Machine-learning estimates, not calculations

Calculations on an iodine–scandium defect pair (IO–ScCe) in ceria (CeO$_2$) with ML-estimated hybrid DFT (HSE06) (remark: shallow levels aren't counted) yield an ε(4+/2+) − E$_v$ of 0.7 eV. With estimated hybrid DFT (HSE06), we obtain for Mg on Si's site next to a vacancy of Si in zinc-blende SiGe in F-43m (an ordered alloy) (remark: shallow levels aren't counted) an ε(-/2-) − E$_v$ of 0.7 eV. Calculations on interstitial Mn next to interstitial N in wurtzite AlN in P63mc with ML-predicted hybrid DFT (HSE06) yield an E$_{bind}$ ((Mn$_{i}$-N$_{i}$)$^{3+}$ from Mn$_{i}^{2+}$ + N$_{i}^{+}$, energy released on pairing) of 0.45 eV. Calculations on a beryllium–tin defect pair (BeY–SnY) in cubic yttrium oxide in Ia-3 with ML-predicted hybrid DFT (HSE06) (remark: shallow levels aren't counted) yield an ε(0/2-) − E$_v$ of 4.16 eV. With ML-hybrid DFT (HSE06), we obtain for a silicon–manganese defect pair (Si$_{N}$–Mn$_{i}$) in beta-silicon nitride (remark: shallow levels aren't counted) an ε(2+/+) − E$_v$ of 2.23 eV. With ML-estimated hybrid DFT (HSE06), we obtain for interstitial vanadium diffusion in monoclinic IGZO in P2/m (ordered crystalline, +3 charge state) a migration barrier of 1.17 eV. With ML-estimated hybrid DFT (HSE06), we obtain for interstitial Cu next to interstitial Si in diamond cubic Si in Fd-3m an E$_{bind}$ ((Cu$_{i}$-Si$_{i}$)$^{0}$ from Cu$_{i}^{0}$ + Si$_{i}^{0}$, energy released on pairing) of 1.43 eV. Calculations on As$_{i}$ migration in cubic scandium oxide in Ia-3 (bixbyite, -1 charge state) with ML-predicted DFT (r2SCAN) yield a migration barrier of 1.14 eV. With estimated hybrid DFT (HSE06), we obtain for an arsenic–hafnium defect pair (AsGa–HfGa) in zinc-blende gallium arsenide an E$_{bind}$ (E$_F$ = E$_v$ + E$_g$/2, energy released on pairing) of 0.05 eV. With ML-predicted hybrid DFT (HSE06), we obtain for a carbon–hydrogen defect pair (C$_{i}$–H$_{i}$) in rutile tin dioxide (remark: shallow levels aren't counted) an ε(3+/+) − E$_v$ of 1.89 eV. With estimated hybrid DFT (HSE06), we obtain for a beryllium–lithium defect pair (Be$_{Si}$–Li$_{i}$) in α-quartz silica in P3$_2$21 (remark: shallow levels aren't counted) an ε(+/0) − E$_v$ of 0.83 eV. With ML-estimated hybrid DFT (HSE06), we obtain for O on P's site next to Re on In's site in zinc-blende InP in F-43m (remark: shallow levels aren't counted) an ε(+/0) − E$_v$ of 1.1 eV. With estimated hybrid DFT (HSE06), we obtain for a beryllium–cadmium defect pair (BeGa–CdGa) in 3C-gallium phosphide an E$_{bind}$ ((Be$_{Ga}$-Cd$_{Ga}$)$^{2-}$ from Be$_{Ga}^{-}$ + Cd$_{Ga}^{-}$, energy released on pairing) of -0.29 eV. Calculations on V$_{C}$-mediated Hf$_{C}$ diffusion in cubic silicon carbide in F-43m (3C, neutral) with ML-hybrid DFT (HSE06) yield a migration barrier of 5.53 eV. Calculations on V$_{Zr}$-mediated Sc$_{Zr}$ diffusion in tetragonal zirconia in P4$_2$/nmc (tetragonal, -5 charge state) with estimated DFT (r2SCAN) yield a migration barrier of 2.82 eV. Calculations on a germanium–manganese defect pair (Ge$_{La}$–Mn$_{i}$) in hexagonal lanthanum oxide with ML-estimated hybrid DFT (HSE06) yield an E$_{bind}$ ((Ge$_{La}$-Mn$_{i}$)$^{2+}$ from Ge$_{La}^{+}$ + Mn$_{i}^{+}$, energy released on pairing) of 0.99 eV. Calculations on a barium–copper defect pair (Ba$_{Zn}$–Cu$_{i}$) in sphalerite (zinc sulfide) with estimated hybrid DFT (HSE06) yield an E$_{bind}$ ((Ba$_{Zn}$-Cu$_{i}$)$^{2+}$ from Ba$_{Zn}^{0}$ + Cu$_{i}^{2+}$, energy released on pairing) of 0.16 eV. With surrogate DFT (r2SCAN), we obtain for Zr$_{i}$ migration in cubic calcium fluoride in Fm-3m (fluorite-type, +4 charge state) a migration barrier of 2.99 eV. Calculations on Ge migration by the interstitial mechanism in BN in P63/mmc (hexagonal, charge -2) with ML-hybrid DFT (HSE06) yield a migration barrier of 0.66 eV. Calculations on a silicon–tantalum defect pair (SiGa–TaGa) in beta-gallium oxide in C2/m with ML-estimated hybrid DFT (HSE06) yield an E$_{bind}$ (n-type limit, E$_F$ = E$_c$, energy released on pairing) of 0.02 eV. Calculations on a chlorine–iron defect pair (ClO–FeAl) in α-alumina with ML-hybrid DFT (HSE06) yield an E$_{bind}$ ((Cl$_{O}$-Fe$_{Al}$)$^{-}$ from Cl$_{O}^{+}$ + Fe$_{Al}^{2-}$, energy released on pairing) of 1.75 eV. Calculations on interstitial Cr next to interstitial F in 2H-WS2 in P63/mmc with surrogate hybrid DFT (HSE06) yield an E$_{bind}$ ((Cr$_{i}$-F$_{i}$)$^{+}$ from Cr$_{i}^{2+}$ + F$_{i}^{-}$, energy released on pairing) of 1 eV. With estimated hybrid DFT (HSE06), we obtain for a beryllium–carbon defect pair (Be$_{Hf}$–C$_{i}$) in hafnon (hafnium silicate) an E$_{bind}$ ((Be$_{Hf}$-C$_{i}$)$^{0}$ from Be$_{Hf}^{2-}$ + C$_{i}^{2+}$, energy released on pairing) of 4.64 eV. Calculations on Fe on Ga's site next to interstitial Cu in wurtzite GaN in P63mc with ML-hybrid DFT (HSE06) (remark: shallow levels aren't counted) yield an ε(2+/+) − E$_v$ of 0.73 eV.